Surrogate-model predictions

Formula, Functional, Remark, W_sep [J/m²]
film of rhombohedral Ni3S2(01-12) on cubic Y2Ti2O7(110), surrogate r2SCAN+rVV10, this method failed a lab check: work of separation, 0.77
I-4 Cu2ZnSnS4(100) on Cmc21 Ca3Ti2O7(100), surrogate r2SCAN+rVV10, -, 0.32
film of orthorhombic Cu2SnTe3(010) on tetragonal AgInSe2(110), surrogate r2SCAN+rVV10, this method failed a lab check: work of separation, 0.81
film of hexagonal VP(10-10) on B27-TiB(101), surrogate r2SCAN+rVV10, -, 3.39